Machine-learning estimates, not calculations

Compound; Method; Remark; Work of separation [J/m²]
P21/c Co2Al9(101) deposited on P-3m1 titanium diselenide (0001); surrogate r2SCAN+rVV10; -; 1.46
Cmcm ScSi(010) on Pbam Ru5Si3(010); surrogate r2SCAN+rVV10; -; 4.05
Fd-3m dititanium carbide (111) deposited on Pm-3m HoTl(111); surrogate r2SCAN+rVV10; -; 3.04
Pa-3 palladium diarsenide (100) deposited on Fm-3m aluminum(111); surrogate r2SCAN+rVV10; -; 1.58
Pm-3m ScPd3(100) on C2/m Gd3BiO3(100); surrogate r2SCAN+rVV10; this method failed a lab check: work of separation; 2.23
P-31m ditantalum nitride (10-10) deposited on P6/mmm aluminum diboride (0001); surrogate r2SCAN+rVV10; -; 3.8
P63/mcm Ta5N6(0001) deposited on Fm-3m PtSn2(110); surrogate r2SCAN+rVV10; -; 2.33
P4/nmm CaHCl(001) on Fd-3m Ca2Ta2O7(100); surrogate r2SCAN+rVV10; -; 0.47